Machine-learning estimates, not calculations

Within ML-r2SCAN, P_int(-1) in ZnSe (zinc-blende) is found to have a migration barrier of 0.81 eV.

Mo on interstitial sites [+3] in fluorite CaF2 was studied in ML-r2SCAN, where its migration enthalpy equals 2.52 eV.

The In_Si–V_Si complex in charge state 0 in SiC (P63mc) (4H) was studied in ML-HSE06, where its activation energy for migration equals 6.33 eV.

Within ML-predicted HSE06, the Sn_Zn–V_Zn complex in charge state 0 in ZnTe (zinc-blende) is found to have a migration enthalpy of 1.62 eV.

Vacancy-assisted Se on O sites (with V_O) in the +2 charge state in ZrSiO4 (zircon-type) was studied in ML-estimated HSE06, where its rate-limiting migration barrier equals 2.75 eV.

N migration by the interstitial mechanism in InP (F-43m) (zinc-blende, charge -1) was studied in ML-predicted r2SCAN, where its activation energy for migration equals 1.52 eV.

Within estimated HSE06, N_int carrying total charge +1 in GeO2 (P3121) (α-quartz) is found to have an energy barrier for diffusion (excluding formation) of 1.85 eV.

The Mg interstitial in charge state +2 in ZrO2 (P42/nmc) (tetragonal) was studied in ML-predicted HSE06, where its migration energy equals 2.14 eV.